Estimated by a model fitted to DFT

{"compound": "monoclinic HfO2", "system": "Ca occupying one Hf site in the first coordination shell of the Co_i defect", "method": "estimated HSE06", "remark": "shallow levels aren't counted", "transition level above valence band (+2/+1) [eV]": 0.17}
{"compound": "4H-SiC", "system": "boron atom occupying a carbon site paired with an extra, interstitial potassium atom", "method": "ML-HSE06", "remark": "shallow levels aren't counted", "(+1/0) level measured from the valence band maximum [eV]": 0.26}
{"compound": "wurtzite AlN", "space_group": "P63mc", "system": "lutetium substituting for aluminum beside a gallium atom occupying an aluminum site", "method": "surrogate HSE06", "remark": "shallow levels aren't counted", "transition level above valence band (+1/0) [eV]": 0.05}
{"compound": "BN", "space_group": "F-43m", "system": "vacancy on the N sublattice next to Mg on the B sublattice", "method": "ML-estimated HSE06", "remark": "shallow levels aren't counted", "-1/-2 charge-state transition energy above the VBM [eV]": 5.23}
{"compound": "alpha-quartz SiO2", "space_group": "P3221", "system": "Li_Si-C_i complex", "method": "estimated HSE06", "remark": "shallow levels aren't counted", "+2/+1 level, VBM-referenced [eV]": 0.82}
{"compound": "Hf0.5Zr0.5O2 in hafnia's polar orthorhombic form, with Hf and Zr in alternate (001) planes", "system": "Si-on-Zr substitution in the first coordination shell of the La-on-Zr substitution", "method": "estimated HSE06", "remark": "shallow levels aren't counted", "+1/0 thermodynamic level (from VBM) [eV]": 0.71}